Output of a DFT surrogate for known or invented materials:

[ML-r²SCAN+rVV10] KPaCl14 [P1]: mh* = 8.7 mₑ
[ML-r²SCAN+rVV10] RbH2SBr [Pmma]: mh* = 1.97 mₑ
[ML-r²SCAN+rVV10] Na2LiGdCl6 [R3]: mh* = 5.5 mₑ
[ML-r²SCAN+rVV10] C18H18N4O8S2Zn [P-1]: mh* = 9.3 mₑ
[ML-r²SCAN+rVV10] Hg7H6Cl4N2O2 [Cc]: mh* = 2.22 mₑ
[ML-DFT-r2SCAN] lutetium tungstate (Lu2W3O12) [P-42_1m]: mh* = 16.6 mₑ
[ML-r²SCAN, averaged at 300 K, over all directions] Sr2MgP2 [Cmc2_1]: average effective mass of holes = 0.83 mₑ
[ML-DFT-r2SCAN] Li6MgS4 [P4_2/nmc]: mh* = 1.68 mₑ
[ML-r²SCAN+U] Sr3Hf2Zr4Mn3O18 [P2_1/m]: mh* = 16.9 mₑ
[ML-DFT-r2SCAN] Ba2I2O7 [Imma]: mh* = 1.88 mₑ
[ML-r²SCAN+rVV10] CrSb3Se3S3 [Cm]: mh* = 0.80 mₑ
[ML-DFT-r2SCAN] RbK3(NO3)4 [R32]: mh* = 22.3 mₑ
[ML-DFT-r2SCAN] Sr2CoTiO6 [Fm-3m]: mh* = 2.00 mₑ
[ML-r²SCAN+rVV10] LiMg11HgAu5Al6O24 [P2/m]: mh* = 0.95 mₑ
[ML-r²SCAN+rVV10] Ag2CuAsSe2S2 [P2_1]: mh* = 0.87 mₑ
[ML-DFT-r2SCAN] Pt2Ga2O7 [Fd-3m]: mh* = 2.37 mₑ
[ML-r²SCAN+U] Na4Mg2CrSiO8 [P1]: mh* = 17.8 mₑ
[ML-r²SCAN+rVV10] GeTeSe [P-4]: mh* = 0.73 mₑ
[ML-DFT-r2SCAN] YPS [Pnma]: mh* = 0.78 mₑ
[ML-r²SCAN+rVV10] Re(HF2)F4 [P-1]: mh* = 18.4 mₑ
[ML-r²SCAN+U+rVV10] RbCoBr3 [P6_3/mmc]: mh* = 2.09 mₑ
[ML-r²SCAN+rVV10] C6H10Cu2Sb20 [P2_1/c]: mh* = 0.60 mₑ
[ML-DFT-r2SCAN] LiEu(SeO4)2 [P21/m]: mh* = 8.6 mₑ
[ML-DFT-r2SCAN] Ag3(PO4)2 [P1]: mh* = 3.3 mₑ